Cs10Gd2Mg6Zn4Ga3Bi5 in P-1 by ML-HSE06 → estimated band-gap energy 0.43 eV
monoclinic Na4Li8Sn3O12 in C2, #5 by ML-HSEsol → estimated band-gap energy 4.71 eV
tetragonal BaSbAsS11 in I4_1/acd, #142 by ML-HSE06 → estimated band-gap energy 2.67 eV
orthorhombic ordered Sr0.5Ca1.5Si in Pmc2_1, #26 by ML-evGW0 → estimated band-gap energy 1.03 eV
YAgSn in F-43m by ML-HSE06 → estimated band-gap energy 0.00 eV
monoclinic Gd2CaZrO6 in P2_1/c, #14 by ML-HSE06 → estimated band-gap energy 5.97 eV
Mg3Al8Ni2Se17 in P-3m1 by ML-HSE06+D3 → estimated band-gap energy 1.78 eV
tetragonal K2MgNp2O7 in I4/mmm, #139 by ML-HSE06 → estimated band-gap energy 2.66 eV
hexagonal Cd2Ni3S8 in P6_3/mmc, #194 by ML-DD-r²SCANH → estimated band-gap energy 0.91 eV
cubic Fr2NaPuI6 in Fm-3m, #225 by ML-HSE06 → estimated band-gap energy 3.00 eV
orthorhombic Ra5Te4O in Immm, #71 by ML-HSE06 → estimated band-gap energy 2.41 eV
tetragonal Ba2CuAlO3Te in P4/nmm, #129 by ML-HSE06+D3 → estimated band-gap energy 1.84 eV